README: all listed values are machine-learned estimates of what the stated method would give and should not be cited as calculations or measurements. Some random noise has been added.

The ML-r2SCAN+rVV10 result for the work of separation (relaxed, with the impurity staying on whichever surface gives the lower energy) of a film of Cd(0001) on B-ended ZrB2(0001) (aluminium diboride structure) with 3.8e14 N atoms per square centimetre at the interface (remark: this method has passed no lab check, and failed one on pairs that react) is 1.5 J/m2.
The ML-r2SCAN+rVV10 work of adhesion (energy per area to part the interface into relaxed surfaces, leaving the impurity where the energy is lower) for the W(110)-on-Si-ended CoSi(111) (FeSi structure) interface carrying N at a dose of 9.0e14 cm^-2 (remark: this method has passed no lab check, and failed one on pairs that react) is 2.6 J/m².
At the ML-r2SCAN+rVV10 level, the relaxed adhesion energy (work per area to split the interface, minimized over which surface keeps the impurity) for rock salt-type HfC(001) covered first with C at 13.1 atoms per nm² and then with Ta(110) (remark: this method has passed no lab check, and failed one on pairs that react) is about 2.5 J/m².
The short answer is that the ML-r2SCAN relaxed work of separation (impurity left on the energetically preferred surface) for an overlayer of CuAu(101) on tugarinovite-type MoO2(-101) with 12.9 atoms of Cl per square nanometre at the buried interface (remark: not checked against measurements) is 1.1 J/m².
As for Au(001) on NiSi(011) (MnP structure) with P at 13.1 atoms per nm² between them (remark: not checked against measurements), the relaxed separation work with ML-r2SCAN comes out at 1.1 J/m².
Density functional theory with ML-r2SCAN puts the work of separation after relaxation for a film of W(110) on SrO-ended SrTiO3(001) (cubic perovskite structure) with 4.9e14 Mg atoms per square centimetre at the interface (remark: not checked against measurements) at about 1.37 J/m².
At the ML-r2SCAN+rVV10 level, the relaxed work of separation (cost per unit area of detaching the film, with the impurity on the more favourable face) for an interface holding 1.2e15 Ti atoms per square centimetre between Sn(100) and NbO(110) (niobium monoxide structure) (remark: this method has passed no lab check, and failed one on pairs that react) is about 3.04 J/m2.
For Ni(001)/ZrO2(100) (polar orthorhombic hafnia structure) with 1.4e15 Cr atoms per square centimetre between film and substrate (remark: not checked against measurements), we find the ML-r2SCAN separation energy per unit area (after relaxation, impurity kept on the side that minimizes the energy) to be 2.8 J/m2.
This section concerns the Sb(0001)/bixbyite-type Sc2O3(110) interface after the addition of an amount of F equivalent to 1.50 ML (remark: not checked against measurements), whose relaxed adhesion energy (work per area to split the interface, minimized over which surface keeps the impurity) in ML-r2SCAN is about 1.1 J/m².
This section concerns a film of Au(001) on MgGa2O4(001) (spinel structure) with 2.9e14 Cl atoms per square centimetre at the interface (remark: this method failed a lab check: a work of adhesion's change between two substrates), whose work of adhesion (energy per area to part the interface into relaxed surfaces, leaving the impurity where the energy is lower) in ML-r2SCAN+rVV10 is 0.4 J/m2.
Evaluating the relaxed separation work (lower of the values for leaving the impurity on the film or on the substrate) for an interface holding 7.3e14 atoms/cm² of B between Mo(110) and SiO2(0001) (quartz structure) (remark: not checked against measurements) with ML-r2SCAN gives 0.3 J/m2.
